Surrogate-model predictions for known or invented materials (not simulated directly)

Formula  Space group  Method  Remark  Result
Se0.73Sb0.14As0.13 glass  -  an ML model of a learned potential  -  density 4.62 g/cc
Ag2B3CsO10SrTm2  C2/m  ML-r²SCAN  -  effective mass of holes 4.0 m_0
non-crystalline BSiZnOxNy (B:Si:Zn = 54:25:21, O:N = 86:14)  -  ML-r2SCAN with HSE06's shift  a learned potential made the glass; this method failed a lab check  estimated Tauc-plot optical bandgap 5.19 eV
Zr(0001) on Al2SiO5(001) (andalusite structure)  -  ML-r2SCAN+rVV10 with HSE06 band edges  -  φ_Bn 2.67 eV
Cu3Sc  I4/mmm  ML-r²SCAN  -  elastic shear modulus 35.3 GPa
B8CCuN2O5P2  C2/c  ML-r2SCAN+rVV10  -  effective mass of holes 1.73 m_0
Si/a-Zr0.9Ti0.1O2 interface  -  ML-r2SCAN with hybrid band edges  a learned potential made the glass; this method failed a lab check  conduction-band offset ΔE_c (barrier for electrons) 0.91 eV
C2Cl3Gd5Si3U5  P63/mcm  ML-r²SCAN  -  plasma frequency ω_p 1.34 eV
Se4SrTb2(1 0 2) surface  I-42d  ML-r2SCAN+rVV10  -  surface energy γ 0.82 J/m2
Cl2H14Mn12N2  P-1  ML-r2SCAN+rVV10  -  electron effective mass m* 1.85 m_0
C4Ga3Hf2(0001) surface  P63/mmc  ML-RPBE  -  energy of hydrogen adsorption with the revised Perdew–Burke–Ernzerhof (RPBE) functional -0.42 eV
GaN/a-La0.9Tm0.1O1.5 interface  -  ML-r2SCAN with hybrid band edges  a learned potential made the glass; this method failed a lab check; 4f levels left out  conduction-band offset ΔE_c (barrier for electrons) 1.66 eV